These calculated values have been blurred a little, so none is exact

When a nearest-neighbor pair of Zr in place of one Hf atom and Nb on the Hf site in monoclinic HfO2 (P21/c) is calculated with approximate HSE06, the neutral binding energy is -0.29 eV.

We ran approximate DFT-HSE06 on a missing Si atom complexed with a vanadium substitutional on Si in 4H-silicon carbide (remark: vanadium_Si–v_Si(+1) can rearrange into a lower defect; vanadium_Si–v_Si can rearrange into a lower defect; v_Si can rearrange into a lower defect) and found that its pair binding energy for vanadium_Si (q = +1) + v_Si (q = 0) → (vanadium_Si–v_Si) (q = +1) (isolated defects minus complex) is 0.04 eV.